Machine-learning estimates, not calculations

crystal  symmetry  case  theory  result
ZnO  -  Ag atom occupying a Zn lattice site adjacent to a K atom occupying a Zn lattice site  estimated HSE06  binding energy for (Ag(Zn)-K(Zn))[0] formed from Ag(Zn)[+1] + K(Zn)[-1] (positive means attraction) 0.68 eV
4H-SiC  -  Mn atom occupying a Si lattice site adjacent to a Sc atom occupying a C lattice site  ML-estimated HSE06  binding energy for EF at midgap (positive means attraction) 1.56 eV
theta-Al2O3  -  Si atom occupying an O lattice site adjacent to a C interstitial defect  ML-HSE06  binding energy for (Si(O)-C(i))[+3] formed from Si(O)[+2] + C(i)[+1] (positive means attraction) 2.1 eV
alpha-quartz SiO2  P3221  K interstitial defect adjacent to a K interstitial defect  estimated HSE06  binding energy for EF at the CBM (positive means attraction) -0.3 eV
m-HfO2  -  Li interstitial defect adjacent to a Mn interstitial defect  ML-estimated HSE06  binding energy for (Li(i)-Mn(i))[+2] formed from Li(i)[+1] + Mn(i)[+1] (positive means attraction) -0.02 eV
zinc-blende ZnS  -  Mg atom occupying a Zn lattice site adjacent to a Ta atom occupying a Zn lattice site  ML-estimated HSE06  binding energy for EF at midgap (positive means attraction) 0.09 eV
zircon (ZrSiO4)  -  Cu interstitial defect adjacent to a Li interstitial defect  ML-predicted HSE06  binding energy for EF at midgap (positive means attraction) -0.11 eV
bixbyite In2O3  Ia-3  Lu atom occupying an In lattice site adjacent to a Mn interstitial defect  ML-HSE06  binding energy for (Lu(In)-Mn(i))[+2] formed from Lu(In)[0] + Mn(i)[+2] (positive means attraction) 0.11 eV
cubic diamond (C)  -  substitutional N adjacent to a K interstitial defect  ML-estimated HSE06  binding energy for EF at the VBM (positive means attraction) -1.07 eV
InP  -  F atom occupying a P lattice site adjacent to a Li interstitial defect  estimated HSE06  binding energy for neutral defects (positive means attraction) 0.52 eV
alpha-SnO  -  K atom occupying a Sn lattice site adjacent to a P atom occupying a Sn lattice site  estimated HSE06  binding energy for (K(Sn)-P(Sn))[0] formed from K(Sn)[-1] + P(Sn)[+1] (positive means attraction) 0.7 eV
zinc-blende GaAs  F-43m  Sr on Ga's site next to Ti on Ga's site  estimated HSE06  binding energy for (Sr(Ga)-Ti(Ga))[0] formed from Sr(Ga)[-1] + Ti(Ga)[+1] (positive means attraction) 0.47 eV
MgO  -  C atom occupying a Mg lattice site adjacent to a N atom occupying an O lattice site  surrogate HSE06  binding energy for EF at the VBM (positive means attraction) 2.02 eV
monoclinic InGaZnO4  P2/m  Ba atom occupying a Ga lattice site adjacent to a Nb atom occupying an In lattice site, ordered arrangement of the alloy atoms  surrogate HSE06  binding energy for (Ba(Ga)-Nb(In))[+2] formed from Ba(Ga)[0] + Nb(In)[+2] (positive means attraction) 0.32 eV
2H-MoS2  P63/mmc  Sn atom occupying a Mo lattice site adjacent to an Y atom occupying a Mo lattice site  ML-HSE06  binding energy for neutral defects (positive means attraction) 0.23 eV
β-Ga2O3  C2/m  K atom occupying a Ga lattice site adjacent to an Y atom occupying a Ga lattice site  surrogate HSE06  binding energy for (K(Ga)-Y(Ga))[0] formed from K(Ga)[0] + Y(Ga)[0] (positive means attraction) 0.32 eV
Ge  -  Fe interstitial defect adjacent to a vanadium interstitial defect  ML-HSE06  binding energy for (Fe(i)-vanadium(i))[0] formed from Fe(i)[0] + vanadium(i)[0] (positive means attraction) 0.65 eV
h-BN  P63/mmc  Si on B's site next to interstitial vanadium (V, which isn't a vacancy)  ML-estimated HSE06  binding energy for neutral defects (positive means attraction) 2.53 eV
Si  -  substitutional Au adjacent to substitutional Mg  surrogate HSE06  binding energy for (Au(Si)-Mg(Si))[+1] formed from Au(Si)[+1] + Mg(Si)[0] (positive means attraction) 2.06 eV
CuAu-type In0.5Ga0.5As  -  O atom occupying an As lattice site adjacent to a H interstitial defect, ordered arrangement of the alloy atoms  surrogate HSE06  binding energy for neutral defects (positive means attraction) 0.88 eV
cuprite Cu2O  -  Ta atom occupying a Cu lattice site adjacent to a Cl interstitial defect  ML-estimated HSE06  binding energy for (Ta(Cu)-Cl(i))[+1] formed from Ta(Cu)[+2] + Cl(i)[-1] (positive means attraction) 1.33 eV
cubic Y2O3  Ia-3  Sn atom occupying an Y lattice site adjacent to an Y vacancy  ML-HSE06  binding energy for (Sn(Y)-V(Y))[+1] formed from Sn(Y)[+1] + V(Y)[0] (positive means attraction) 0.75 eV
anatase TiO2  I41/amd  C on O's site next to Sn on Ti's site  estimated HSE06  binding energy for EF at midgap (positive means attraction) 0.11 eV
AlN  -  Te atom occupying a N lattice site adjacent to a Li interstitial defect  ML-HSE06  binding energy for EF at the VBM (positive means attraction) -0.84 eV